Crystal  Space group  Theory  Predicted E$_{gap}$ [eV]
triclinic MgSc$_2$BeO$_5$  #2  ML-r²SCAN  4.4
tetragonal Ta$_9$W$_{12}$SnBi  #99  ML-r²SCAN  0.0
monoclinic KBa$_3$Al$_4$Sb$_8$  #12  ML-r²SCAN+rVV10  0.0
orthorhombic K$_2$ZnAlF$_7$  #74  ML-r²SCAN  5.8
hexagonal NaMo$_3$N$_4$  #193  ML-r²SCAN  0.0
Ag2GaAlSe4  I-4  ML-r²SCAN  1.3
monoclinic ordered K$_{1.5}$Rb$_{0.5}$HgC$_4$N$_4$  #15  ML-r²SCAN+rVV10  4.7
monoclinic C$_4$N$_4$S$_3$  #11  ML-GGA-PBEsol  1.6
orthorhombic Sr$_2$Sn$_2$Al  #71  ML-r²SCAN  0.0
orthorhombic Zn$_9$Ni$_8$Pd$_3$  #41  ML-r²SCAN  0.0
rhombohedral Ca$_3$YMg$_6$Ga$_8$Sn$_2$  #160  ML-r²SCAN  0.0
K2PuGeO4  P2/m  ML-r²SCAN+rVV10  0.7